# Values estimated by a neural network (not first-principles results)

ML-PBEsol gives MnInSiP (No. 99) a shear modulus of 43.1 GPa.
ML-r2SCAN predicts that Nb3Fe12Co8B6 (No. 225) has a shear modulus of 107 GPa.
ML-r2SCAN gives SrY8Mo2 (C2/m) a shear modulus of 20.7 GPa.
ML-r2SCAN predicts that CaTa2Ni4 (No. 139) has a shear modulus of 59 GPa.
ML-r2SCAN gives Zn4Al5O10(AsO4) (P42/m) a shear modulus of 78 GPa.
ML-r2SCAN predicts that Pt2AuCu6 (No. 12) has a shear modulus of 55 GPa.
ML-r2SCAN gives Sc14AlZn7Cu2 (No. 139) a shear modulus of 45.9 GPa.
ML-r2SCAN gives Zr6NbVGeAs3 (Pnma) a shear modulus of 75 GPa.
ML-r2SCAN predicts that Hf7Fe3Ni4P9 (No. 62) has a shear modulus of 104 GPa.
ML-r2SCAN predicts that Bi3GeTe2 (No. 1) has a shear modulus of 11.1 GPa.
ML-r2SCAN predicts that Ag2Au3 (No. 83) has a shear modulus of 27.3 GPa.
ML-r2SCAN gives NaSc3O3N (No. 221) a shear modulus of 135 GPa.
ML-r2SCAN gives Ba7Ag4Au (No. 8) a shear modulus of 7.7 GPa.
ML-r2SCAN+rVV10 gives LiBa2GaS4 (I4/mmm) a shear modulus of 26.9 GPa.
ML-r2SCAN+rVV10 gives Tl6Ti2O6S (No. 59) a shear modulus of 11.1 GPa.
ML-r2SCAN gives VHf2O3 (No. 189) a shear modulus of 124 GPa.